Learned estimates of DFT results for materials that may not exist (not simulated directly).

Y$_2$Ni$_2$In (space group Cmmm, No. 65) by ML-r2SCAN → hyperbolic bandwidth 0.00 eV
Ti$_5$HfC$_3$ (space group C2/m, No. 12) by ML-r2SCAN → hyperbolic bandwidth 0.00 eV